Estimates, from a fitted model

For each compound: ML-estimated high-frequency relative permittivity; ML-estimated thermal conductivity [W/(m K)]; ML-estimated characteristic Debye temperature [K]
tetragonal Pd0.96Ge0.04O [P42/mmc, no. 131] | 10, 13.5, 323
Cl18 Dy1 Nb3 | 3.8, 0.82, 173
zirconium nitride fluoride | 5.2, 6.5, 513
Bi1 Ga3 O6 | 4.1, 2.99, 398
Ca1 Mn3 O12 Re4 | 7.0, 3.92, 464
BaEr1.96Y0.04S4 | 5.4, 1.54, 274
Ga2 O7 Sc2 Sr1 | 3.6, 3.07, 494
K6 Se4 Zn1 | 3.5, 1.25, 197
Ba2Y2Fe12O22 | 5.1, 4.19, 462
trigonal Ag1 Ho1 Se2 [P-3m1, no. 164] | 7.4, 0.95, 200
Al0.64Fe0.13Rh0.161Ir0.069N | 7.0, 10.7, 636
hafnium tetrabromide | 3.7, 0.90, 118
Br9 Cr2 K3 | 3.6, 0.62, 152
Al1 K1 S2 | 3.6, 2.34, 262
Ba4 Mg3 Mn3 O15 Os1 | 4.6, 2.47, 397
Na2Te2O7 | 3.2, 2.99, 401
RbF0.97I0.03 | 1.9, 1.74, 223
trigonal Se0.95O0.05 [P3221, no. 154] | 8, 1.12, 150
Ce1 Co4 P12 | 21, 13.2, 620
F6 Hg1 Zn2 | 2.4, 2.40, 286
cubic I1 N1 [F-43m, no. 216] | 5.8, 2.83, 115
Al0.96Sc0.04N | 4.3, 27.1, 917
Hg1 Mo2 S6 Se2 Y2 | 8, 1.28, 249
Ba4PbF10 | 2.4, 1.54, 270